Estimates for ideal, clean interfaces

Crystal & Method & Remark & Ideal work of separation [J m-2] \\
\hline
Sc$_2$C(01$\bar{1}$1) (P$\bar{3}$m1)/Cu$_2$CdSiSe$_4$(010) (Pmn2$_1$) interface & estimated r2SCAN+rVV10 & this method failed a lab check: work of separation & 1.7 \\
Zr$_5$Ge$_3$(0001) (P6$_3$/mcm)/NdGa$_2$(0001) (P6/mmm) interface & estimated r2SCAN+rVV10 & - & 2.8 \\
NbRu(101) (P4/mmm)/PdCoO$_2$(0001) (R$\bar{3}$m) interface & estimated r2SCAN+rVV10 & - & 5.6 \\
SmRh(110) (Pm$\bar{3}$m)/MoO$_2$(10$\bar{1}$) (P2$_1$/c) interface & estimated r2SCAN+rVV10 & - & 2.6 \\
LiGa(100) (Fd$\bar{3}$m)/TiO(201) (C2/m) interface & estimated r2SCAN+rVV10 & - & 2 \\
Ti$_6$O(0001) (P$\bar{3}$1c)/Cu$_3$Al(100) (Pmmn) interface & estimated r2SCAN+rVV10 & - & 4 \\
Os(10$\bar{1}$1) (P6$_3$/mmc)/BaAgP(10$\bar{1}$2) (P6$_3$/mmc) interface & estimated r2SCAN+rVV10 & this method failed a lab check: work of separation & 2.6 \\
Pm-3m LaMg(100) on P63/mmc Co(0001) & estimated r2SCAN+rVV10 & - & 3.1 \\
Rh(111) (Fm$\bar{3}$m)/MgSb$_2$O$_6$(100) (P4$_2$/mnm) interface & estimated r2SCAN+rVV10 & this method failed a lab check: work of separation & 1.8 \\
TaN(100) (Fm$\bar{3}$m)/PbTe(110) (Fm$\bar{3}$m) interface & estimated r2SCAN+rVV10 & this method failed a lab check: work of separation & 1.1 \\
Co(100) (Fm$\bar{3}$m)/Sb$_2$Se$_3$(100) (Pnma) interface & estimated r2SCAN+rVV10 & this method failed a lab check: work of separation & 2.4 \\
HfTe$_5$(010) (Cmcm)/Co$_2$FeAl(111) (Fm$\bar{3}$m) interface & estimated r2SCAN+rVV10 & - & 1.8 \\
F-43m AlAs(110) on P-3m1 SnSe2(0001) & estimated r2SCAN+rVV10 & - & 0.2 \\
Y$_4$C$_5$(100) (Pbam)/AlInN$_2$(100) (Pmc2$_1$) [wurtzite (11-20)] interface & estimated r2SCAN+rVV10 & this method failed a lab check: work of separation & 1.9 \\
V$_3$Sb(111) (Pm$\bar{3}$n)/RbDyS$_2$(0001) (R$\bar{3}$m) interface & estimated r2SCAN+rVV10 & this method failed a lab check: work of separation & 0.4 \\
Pm-3m YbHg(111) on Pmmn RuB2(100) & estimated r2SCAN+rVV10 & - & 2.4 \\
Cu$_2$CdGeTe$_4$(001) (I$\bar{4}$2m)/CsAu(100) (Pm$\bar{3}$m) interface & estimated r2SCAN+rVV10 & - & 0.7 \\
Ag(100) (Fm$\bar{3}$m)/CuAlO$_2$(01$\bar{1}$2) (R$\bar{3}$m) interface & estimated r2SCAN+rVV10 & this method failed a lab check: work of separation & 0.9 \\
Mo$_2$C(010) (Pbcn)/Ba$_2$PCl(0001) (R$\bar{3}$m) interface & estimated r2SCAN+rVV10 & this method failed a lab check: work of separation & 1.2 \\
TaB$_2$(10$\bar{1}$2) (P6/mmm)/Na(100) (Im$\bar{3}$m) interface & estimated r2SCAN+rVV10 & - & 1.4 \\
CoGa(110) (Pm$\bar{3}$m)/Ni$_3$S$_2$(10$\bar{1}$1) (R32) interface & estimated r2SCAN+rVV10 & - & 2 \\
ScSb(100) (Fm$\bar{3}$m)/BaMoO$_3$(111) (Pm$\bar{3}$m) interface & estimated r2SCAN+rVV10 & - & 1.9 \\
Pt(100) (Fm$\bar{3}$m)/GeTe(110) (Fm$\bar{3}$m) interface & estimated r2SCAN+rVV10 & this method failed a lab check: work of separation & 2.7 \\
NbSe$_2$(0001) (P6$_3$/mmc)/6H SiC(0001)A interface & estimated r2SCAN+rVV10 & this method failed a lab check: work of separation & 1.5 \\
NbO(100) (Pm$\bar{3}$m)/Ir$_3$Ge$_7$(100) (Im$\bar{3}$m) interface & estimated r2SCAN+rVV10 & - & 3.6 \\
I4/mcm CuAl2(211) on Fm-3m Ar(111) & estimated r2SCAN+rVV10 & this method failed a lab check: work of separation & 0.2 \\
AlInAs$_2$(001) (P$\bar{4}$m2) [zincblende (100)]/BN(100) (F$\bar{4}$3m) interface & estimated r2SCAN+rVV10 & - & 1.3 \\
TiAl$_3$(001) (I4/mmm)/Mg(0001) (P6$_3$/mmc) interface & estimated r2SCAN+rVV10 & - & 2.2 \\
AlSb(110) (F$\bar{4}$3m)/TbNiSb(110) (F$\bar{4}$3m) interface & estimated r2SCAN+rVV10 & - & 1.7 \\
Ca(111) (Fm$\bar{3}$m)/SrPd$_5$(10$\bar{1}$0) (P6/mmm) interface & estimated r2SCAN+rVV10 & - & 3.6 \\
Zr$_5$Si$_3$(10$\bar{1}$0) (P6$_3$/mcm)/RbHoO$_2$(10$\bar{1}$1) (R$\bar{3}$m) interface & estimated r2SCAN+rVV10 & this method failed a lab check: work of separation & 1.5 \\
RuO$_2$(100) (P4$_2$/mnm)/YScO$_3$(100) (Pnma) interface & estimated r2SCAN+rVV10 & this method failed a lab check: work of separation & 2.1 \\